Machine-learning estimates, not calculations

ML-HSE06 run on monoclinic ZrO2, interstitial Li atom and the K interstitial side by side finished: binding energy for E_F pinned at the conduction band's bottom = 0.4 eV
ML-HSE06 run on bixbyite In2O3 (Ia-3), nearest-neighbour configuration of the Hf-on-In substitution and one S atom in place of a host O atom (remark: shallow levels aren't counted) finished: +5/+3 level relative to the VBM = 0.54 eV
estimated HSE06 run on hexagonal La2O3 (P-3m1), gallium in place of one lanthanum atom next to a missing lanthanum atom (remark: shallow levels aren't counted) finished: -1/-3 level, VBM-referenced = 1.62 eV
ML-predicted HSE06 run on cubic diamond (C), complex of lanthanum at a carbon site and a hydrogen interstitial (remark: shallow levels aren't counted) finished: thermodynamic charge transition level (0/-1) from the valence band = 4.91 eV